Estimated by a model fitted to DFT

1. P4/nmm ZrSiSe(001) on Fm-3m LiF(100): estimated r2SCAN+rVV10 (remark: this method failed a lab check: work of separation) work of separation 0.3 J/m²
2. HoTl (111) (Pm-3m) with a HfRu (111) (Pm-3m) overlayer: estimated r2SCAN+rVV10 work of separation 3.5 J/m²
3. I4/mcm Nb5Ge3(110) on Pm-3m VRh3(100): estimated r2SCAN+rVV10 work of separation 4.7 J/m²
4. BaSb2O6 (11-20) (P-31m) with a CrSBr (001) (Pmmn) overlayer: estimated r2SCAN+rVV10 work of separation 0.2 J/m²
5. InBi (102) (P4/nmm) with a RuB2 (001) (Pmmn) overlayer: estimated r2SCAN+rVV10 work of separation 2.3 J/m²
6. SrMg (100) (Pm-3m) with a WB (001) (I41/amd) overlayer: estimated r2SCAN+rVV10 work of separation 2.1 J/m²
7. Pm-3m Ti3InN(111) on P63/mmc Ti2AlN(0001): estimated r2SCAN+rVV10 work of separation 5 J/m²
8. Fm-3m CaS(100) on C2221 BaNb2O6(021): estimated r2SCAN+rVV10 work of separation 0.6 J/m²